Compound, Symmetry, System, Method, Remark, Result
a-SiO2/a-HfO2 heterostructure with a ternary oxide interlayer of 75 cation% Be and 25 cation% Lu, -, -, ML-r2SCAN meta-GGA, a learned potential made the glass; this method failed a lab check; the HfO2 is largely crystalline, threshold shift -0.034 V
SiSbSeS glass (atomic ratio Si:Sb:Se:S = 10:22:38:30), -, -, ML-r²SCAN+D3, a learned potential made the glass, formation energy -0.26 eV/atom
Pm-3m SrHg(100) on I4/mmm Sr3Ti2O7(001), -, -, ML-r²SCAN+rVV10 with HSE06 band edges, this method failed a lab check, electron barrier 0.32 eV
SeS2, P2/c, (001) face, ML-r²SCAN+D4, -, ionization potential 5.72 eV
amorphous Ge20Si13Te67, -, -, ML-r²SCAN+D3, a learned potential made the glass, formation energy 0.05 eV/atom
Ir(100)/ML BiOI junction, -, -, ML-r²SCAN+rVV10, -, unrelaxed work of separation 0.97 J/m²
Ce6Bi12Sb3SeS2, Pmm2, -, "ML-r²SCAN+rVV10, quasi-harmonic to first order", -, mean linear thermal expansion at 300 K by r2SCAN 13.9 10⁻⁶/K
"β-Ga1.75In0.25O3/β-Ga1.5In0.5O3 heterojunction, coherently strained to (010)-oriented β-Ga2O3", -, -, an ML model of a dielectric-dependent hybrid+SOC, this method failed a lab check, hole barrier from the first layer into the second -0.07 eV
HfRhSi4, Pbam, -, ML-r2SCAN meta-GGA, -, shear modulus 85 GPa
"GaSb0.0625As0.9375/Si heterojunction, coherently strained to (110)-oriented GaAs", -, -, ML-HSE06+SOC, this method failed a lab check, hole barrier from the first layer into the second 0.19 eV
CdC4N2H4Cl2, C2/m, O on Cl's site, ML-HSE06 hybrid DFT, further charges may be stable, transition level above valence band (+1/0) 0.83 eV
amorphous Nb41Si34Y25 oxide, -, -, ML-r²SCAN+rVV10, a learned potential made the glass, density 4.04 g/cm³